According to ML-r2SCAN, a neutral vacant Zn site (Va$_\text{Zn}$) in zinc orthotellurate [Pa$\bar{3}$] (Zn-rich conditions) has a ΔE$_{f}$ of 6.07 eV.